Estimated by a model fitted to DFT

Ta4N5 (100) with a Ti3Se4 (11-20) overlayer | estimated r2SCAN+rVV10 | interface separation energy: 1.4 J/m^2